Pm-3m NbIr3(110) on Fm-3m PtIn2(111) | ML-r2SCAN+rVV10 (remark: this method failed a lab check) | work of separation 3.20 J m-2